Estimates for ideal, clean interfaces

compound; functional; remark; ideal work of separation (W_sep) [J m⁻²]
tetragonal NbAs (001) deposited on rock-salt LiH (100); ML-predicted r2SCAN+rVV10; this method failed a lab check: work of separation; 1.23
D0a TaNi3 (010) deposited on cubic Li2Se (111); ML-predicted r2SCAN+rVV10; this method failed a lab check: work of separation; 1.34
orthorhombic PtSi (101) deposited on cubic YPt3 (110); ML-predicted r2SCAN+rVV10; -; 4.01
hexagonal Ti2GaC (0001) deposited on orthorhombic Na2PtO2 (011); ML-predicted r2SCAN+rVV10; this method failed a lab check: work of separation; 2.43